Read every value below as a machine-learned estimate of what the stated method would give, not as a calculation or measurement. Some random noise has been added.

This section concerns Nb(110) on HfO2(210) (polar orthorhombic hafnia structure) with a sheet density of 1.2e15 chlorine atoms per cm² trapped beneath the film (remark: not checked against measurements), whose relaxed interfacial work of separation in surrogate r2SCAN meta-GGA is 0.6 J m-2.
Result for antimony on a host lattice site at the boundary between SiGe(110) and a film of Re (remark: an idealized interface), surrogate r2SCAN meta-GGA level, solute segregation energy (energy with the dopant at its preferred interface site less that with it in the semiconductor): -0.82 eV.
Evaluating the work of separation (relaxed, with the impurity staying on whichever surface gives the lower energy) for the Cu3Au(111)/VB(101) (CrB type) stack with carbon impurities at 4.4e14 cm⁻² between the layers (remark: not checked against measurements) with surrogate r2SCAN meta-GGA gives 2.0 J m-2.
The surrogate r2SCAN meta-GGA number for the segregation energy (best interface site versus semiconductor bulk, negative values favour pile-up) of a substitutional phosphorus atom at the interface between a-Sc2O3 and Si3Ge(001) (remark: an idealized interface; a learned potential made the glass) is -0.8 eV.
Property: incremental interstitial binding energy; system: an interstitial gold atom added to a dopant-vacancy complex of composition AlV in Si-I (remark: all defects neutral); surrogate HSE06 hybrid DFT value: 5.1 eV.
